Predictions of a model fitted to DFT for possibly hypothetical materials (not calculations).

When Ag₂YGaSe₄ in I4̄ is calculated with ML-r²SCAN and r²SCAN+rVV10, the electronic polarizability αe is 33.7 Å³ per formula unit.
We ran ML-hybrid DFT (HSE06) on Cs₃SbS₄ in Pnma and found that its electronic polarizability αe is 31.3 Å³ per formula unit.
We ran ML-hybrid DFT (HSE06) on Sr₅Si₂N₆ in C2/c and found that its electronic polarizability αe is 28.5 Å³ per formula unit.
We ran ML-hybrid DFT (HSE06) on Ba₂SrTaCd₂F₁₅ in I4̄2m and found that its electronic polarizability αe is 22.8 Å³ per formula unit.
When BaPmO2F in P21/c is calculated with ML-hybrid DFT (HSE06), the electronic polarizability αe is 9.1 Å³ per formula unit.
When KSnP in P63mc is calculated with ML-r²SCAN and r²SCAN+rVV10, the electronic polarizability αe is 14.4 Å³ per formula unit.
When Bi₃₁FeO₃₂Se₁₆ in P4mm is calculated with ML-r²SCAN and HSE06, the electronic polarizability αe is 85 Å³ per formula unit.
We ran ML-hybrid DFT (HSE06) on Sr2(VO4)Br in P21/c and found that its electronic polarizability αe is 14.7 Å³ per formula unit.